Read every value below as a machine-learned estimate of what the stated method would give, not as a calculation or measurement. Some random noise has been added.

Note on silicon containing an extra Ag atom between lattice sites attached to a complex of one vacancy and four As on adjoining lattice sites: interstitial trapping energy (energy before capture minus energy after, neutral charge states throughout) with ML-predicted HSE06 is about 3.2 eV.
Note that the ML-predicted HSE06 interstitial detachment energy (cost of moving the added interstitial far from the cluster, all species neutral) for Li at an interstitial site trapped by a single Be4V defect in Si (Fd-3m) is about 1.88 eV.
According to ML-predicted HSE06, the binding energy (neutral pair relative to its separate neutral parts, positive if bound) for Ba occupying one Si site adjacent to vanadium occupying one Si site in silicon equals 3.4 eV.
Property: incremental binding energy (separate cluster and interstitial minus the combined complex, all neutral); system: interstitial Cu held at the SV complex in germanium; ML-predicted HSE06 value: 3.4 eV.
The ML-predicted HSE06 result for the incremental binding energy (separate cluster and interstitial minus the combined complex, all neutral) of interstitial Ag held at a monovacancy with four As substituted in its first shell in germanium is about 2.7 eV.
ML-predicted HSE06 binding energy of the added interstitial for a vacancy decorated with two Ga on adjacent substitutional sites in Si (Fd-3m) with an interstitial Pd atom attached (remark: all defects neutral): 3.04 eV.
At the ML-predicted HSE06 level, the total association energy (energy released when the vacancy and all dopants come together, all species neutral) for a vacancy decorated with one N and three Be on adjacent substitutional sites in silicon is 6.4 eV.
The ML-predicted HSE06 data give the interstitial trapping energy (energy before capture minus energy after, neutral charge states throughout) for interstitial S attached to a vacancy decorated with three C on adjacent substitutional sites in Si as about 4.18 eV.
What does ML-predicted HSE06 give for the full dissociation energy (cost of separating the cluster into a vacancy and individual dopants, all neutral) of the N3TeV cluster in Ge (Fd-3m)? about 8.0 eV.
When Cd on the Ge sublattice with a single Cr atom replacing Ge as its nearest neighbour in Ge (Fd-3m) is treated with ML-predicted HSE06, the binding energy (drop in energy from two distant neutral defects to one neutral pair) is 0.4 eV.
Q: What is the ML-predicted HSE06 neutral-pair binding energy for an empty Ge lattice site in the first coordination shell of the Ru-on-Si substitution in SiGe, ordered as zinc blende (the real alloy is random)? A: 2.6 eV.
For the pairwise binding energy for substitutional F immediately neighbouring the Ni-on-Ge substitution in Ge (remark: all defects neutral), the ML-predicted HSE06 value is 1.55 eV.
